# Neural-network predictions for materials that may not exist (not calculations)

Pd5GeP (P4/mmm, #123); ML-r2SCAN meta-GGA; shear modulus G 48.9 GPa
Ba3Nb10V2S15 (C2/m, #12); ML-r2SCAN meta-GGA; shear modulus G 53 GPa
CuAg3TeSO4 (Pm, #6); ML-r2SCAN meta-GGA; shear modulus G 15.0 GPa
GdCu18In9Ga8S36 (P3m1); ML-r2SCAN meta-GGA; shear modulus G 30.4 GPa
ordered Mg0.25Cd0.25Zn0.5Se (I-4, #82); ML-r2SCAN meta-GGA; shear modulus G 21.8 GPa
Zr3AlIn4Pt24 (P-1, #2); ML-r2SCAN meta-GGA; shear modulus G 79 GPa
RhInGa (P-6m2, #187); ML-r2SCAN meta-GGA; shear modulus G 45.7 GPa
InTa2O5N (Pmn21, #31); ML-r2SCAN+U; shear modulus G 89 GPa
BaRhIn6 (P4/mmm, #123); ML-r2SCAN meta-GGA; shear modulus G 27.0 GPa
Mg12CdZn23O36 (Cm, #8); ML-r2SCAN meta-GGA; shear modulus G 44.6 GPa
Mo2SiO6 (P-62m); ML-r2SCAN meta-GGA; shear modulus G 108 GPa
KTh2As3 (P63/mmc, #194); ML-r2SCAN+rVV10; shear modulus G 26.9 GPa
Sc6CN2 (C2/m, #12); ML-r2SCAN meta-GGA; shear modulus G 59 GPa
ordered NaAlSe1.5S0.5 (C2, #5); ML-r2SCAN+rVV10; shear modulus G 11.7 GPa
MnRhAsO (P4/nmm, #129); ML-r2SCAN+rVV10; shear modulus G 31.0 GPa
Y2PtC2 (I4/mmm); ML-DFT (PBEsol); shear modulus G 66 GPa
Cu3Ge2Si2 (C2/m); ML-r2SCAN meta-GGA; shear modulus G 37.8 GPa
ordered CaRuSn0.5Ge0.5 (P4mm, #99); ML-r2SCAN meta-GGA; shear modulus G 38.2 GPa
Li4BiInO6 (P2/c); ML-r2SCAN meta-GGA; shear modulus G 51 GPa
ordered Ba3Sb1.5As0.5P2 (Fdd2, #43); ML-r2SCAN+rVV10; shear modulus G 19.6 GPa
NbP7Ru2I4 (P-1, #2); ML-r2SCAN meta-GGA; shear modulus G 21.3 GPa
HfTiNb6 (Cmmm); ML-r2SCAN meta-GGA; shear modulus G 28.2 GPa
TiReSi (P-62m, #189); ML-r2SCAN meta-GGA; shear modulus G 140 GPa
Mn2RhSe4 (C2/m, #12); ML-r2SCAN+rVV10; shear modulus G 29.4 GPa